These calculated values have been blurred a little, so none is exact

Crystal  Symmetry  Case  Theory  E_bind (positive means attraction) for neutral pair from neutral constituents [eV]
InGaZnO4  P2/m  Hf on In's site next to W on In's site, an ordered alloy  approximate HSE06  -0.41